# Output of a DFT surrogate (not simulated directly)

With ML-r²SCAN, we obtain for PdIrSe3 [Cmc21] an elastic modulus c13 of 85 GPa.
Calculations on In2Ra3O5Te [#123] with ML-r²SCAN yield an elastic modulus c13 of 44 GPa.
Calculations on YCu6Sb2 [P4/mmm] with ML-r²SCAN yield an elastic modulus c13 of 89 GPa.
Calculations on the Ti-Au-Al compound TiAu2Al3 [#65] with ML-r²SCAN yield an elastic modulus c13 of 103 GPa.
Calculations on C2H6MnO6 [#14] with ML-r2SCAN+U+rVV10 yield an elastic modulus c13 of 20 GPa.
Calculations on lanthanum platinum gold germanide (La2Pt3AuGe4) [#115] with ML-r²SCAN yield an elastic modulus c13 of 111 GPa.
With ML-r2SCAN+U, we obtain for Ta9Ti3V6Sn2O55 [P3] an elastic modulus c13 of 36 GPa.
With ML-r²SCAN, we obtain for the Pr-Pd-Ga compound PrPd2Ga [#62] an elastic modulus c13 of 84 GPa.